Machine-learning estimates, not calculations

Compound, Functional, W_sep [J m-2]
Ni (111)/Ta2N (0001), ML-predicted r2SCAN+rVV10, 5.5
Rh (111)/HfRu (110), ML-predicted r2SCAN+rVV10, 5.1